Fm-3m ScSb(100) on F-43m AlSb(110) by ML-r2SCAN+rVV10 with HSE06 band edges (remark: this method failed a lab check) -> electron barrier 0.99 eV
CuAu(101) on top of SrIn2O4(100) by ML-r2SCAN+rVV10 with HSE06 band edges (remark: this method failed a lab check) -> electron barrier 0.94 eV
ThNi2(0001) on top of CdBr2(0001) by ML-r2SCAN+rVV10 with HSE06 band edges (remark: this method failed a lab check) -> electron barrier 0.29 eV
Rh(100) on top of Cs2HgO2(001) by ML-r2SCAN+rVV10 with HSE06 band edges (remark: this method failed a lab check) -> electron barrier 2.67 eV
CoGe(110) on top of CaS(100) by ML-r2SCAN+rVV10 with HSE06 band edges (remark: this method failed a lab check) -> electron barrier 1.19 eV
TiSi2(010) [Fddd] on top of ZnTe(110) by ML-r2SCAN+rVV10 with HSE06 band edges (remark: this method failed a lab check) -> electron barrier 1.08 eV
LaH2(111) on top of Li3Sb(111) by ML-r2SCAN+rVV10 with HSE06 band edges (remark: this method failed a lab check) -> electron barrier 0.25 eV
I41md TaAs(001) on P3221 SiO2(10-10) by ML-r2SCAN+rVV10 with HSE06 band edges (remark: this method failed a lab check) -> electron barrier 2.91 eV
ScAl3(100) on top of Ba3In2O6(001) by ML-r2SCAN+rVV10 with HSE06 band edges (remark: this method failed a lab check) -> electron barrier -0.41 eV
NbIr3(110) on top of Cs2HgO2(001) by ML-r2SCAN+rVV10 with HSE06 band edges (remark: this method failed a lab check) -> electron barrier 0.73 eV
Pnma PtSi(011) on I4/mcm TlSe(110) by ML-r2SCAN+rVV10 with HSE06 band edges (remark: this method failed a lab check) -> electron barrier 0.09 eV
ZrN(100) on top of CuBr(110) by ML-r2SCAN+rVV10 with HSE06 band edges (remark: this method failed a lab check) -> electron barrier 0.59 eV
Au(111) on top of SrSi2O5(100) [Pnma] by ML-r2SCAN+rVV10 with HSE06 band edges (remark: this method failed a lab check) -> electron barrier 4.67 eV
Cr2AlC(0001) on top of ilmenite-type CaSnO3(0001) by ML-r2SCAN+rVV10 with HSE06 band edges (remark: this method failed a lab check) -> electron barrier 0.25 eV
Ir(111) on top of InAs(110) by ML-r2SCAN+rVV10 with HSE06 band edges (remark: this method failed a lab check) -> electron barrier -0.56 eV
Ta(100) on top of SmSI(0001) by ML-r2SCAN+rVV10 with HSE06 band edges (remark: this method failed a lab check; 4f levels left out) -> electron barrier 0.38 eV
P213 CoSi(110) on R-3 ZnPdF6(0001) by ML-r2SCAN+rVV10 with HSE06 band edges (remark: this method failed a lab check) -> electron barrier 0.63 eV
Cu(111) on top of Ba3TiS5(001) by ML-r2SCAN+rVV10 with HSE06 band edges (remark: this method failed a lab check) -> electron barrier 0.63 eV
Cr(100) on top of GaP(110) by ML-r2SCAN+rVV10 with HSE06 band edges (remark: this method failed a lab check) -> electron barrier 1.23 eV
BaNb7O9(001) on top of tetragonal PbTiO3(100) by ML-r2SCAN+rVV10 with HSE06 band edges (remark: this method failed a lab check) -> electron barrier 0.43 eV
Pm-3m SrHg(111) on Fm-3m SrO(100) by ML-r2SCAN+rVV10 with HSE06 band edges (remark: this method failed a lab check) -> electron barrier 1.46 eV
hexagonal NbN(10-10) on top of CsBiS2(10-14) [R-3m] by ML-r2SCAN+rVV10 with HSE06 band edges (remark: this method failed a lab check) -> electron barrier 0.65 eV
Mo(100) on top of Bi2GeO5(100) by ML-r2SCAN+rVV10 with HSE06 band edges (remark: this method failed a lab check) -> electron barrier 0.96 eV
Fm-3m TaC(100) on P21/c HfO2(10-1) by ML-r2SCAN+rVV10 with HSE06 band edges (remark: this method failed a lab check) -> electron barrier 1.71 eV
MoC(11-20) on top of HfSiO4(100) by ML-r2SCAN+rVV10 with HSE06 band edges (remark: this method failed a lab check) -> electron barrier 2.55 eV
Ru5Si3(100) on top of MgAl2Se4(0001) by ML-r2SCAN+rVV10 with HSE06 band edges (remark: this method failed a lab check) -> electron barrier 0.32 eV
P63/mmc Cr2AlC(0001) on Cmce KO(111) by ML-r2SCAN+rVV10 with HSE06 band edges (remark: this method failed a lab check) -> electron barrier 3.34 eV
Th(110) on top of AgInS2(101) by ML-r2SCAN+rVV10 with HSE06 band edges (remark: this method failed a lab check) -> electron barrier -0.02 eV
Pt(111) on top of Sb2Se3(100) by ML-r2SCAN+rVV10 with HSE06 band edges (remark: this method failed a lab check) -> electron barrier 0.77 eV
SrTl(100) on top of KBr(100) by ML-r2SCAN+rVV10 with HSE06 band edges (remark: this method failed a lab check) -> electron barrier 1.16 eV
P4/mmm FeNi(100) on R-3m Cs2O(0001) by ML-r2SCAN+rVV10 with HSE06 band edges (remark: this method failed a lab check) -> electron barrier 1.60 eV
Ti9Se2(010) on top of Na2PtO2(011) by ML-r2SCAN+rVV10 with HSE06 band edges (remark: this method failed a lab check) -> electron barrier 1.27 eV